## Cs2K5Mn4I10Cl5 (space group C2/m)
ML-r2SCAN+U+rVV10 and HSE06 results
static dielectric constant: 6.8

## hexagonal BeO (10-10)/tetragonal AgInS2 (103) junction
ML-r2SCAN+rVV10 with HSE06 band edges results
VBM of the film relative to the substrate: -2.74 eV